Approximate values from a learned model:

Calculations on cubic Yb2Ho4Au3 in Fm-3m with ML-r2SCAN yield an imaginary part of the interband dielectric function at 1 eV of 33.5. Calculations on a (110) slab of orthorhombic Mg2ZrGeN4 in Pmn21 with ML-r2SCAN yield a filled surface-state position with respect to the VB maximum of 0.239 eV. Calculations on P on Nd's site in K2NdP2S7 in P21/c (in the growth that favours it most) with ML-r2SCAN with HSE06 band edges (remark: further charges may be stable) yield a defect formation energy ΔHD,q (q = 0, EF = EV) of 1.00 eV. Calculations on YBaPS in P3 with ML-r2SCAN+rVV10 shifted to the HSE06 gap yield a Δn at 589 nm of 0.215.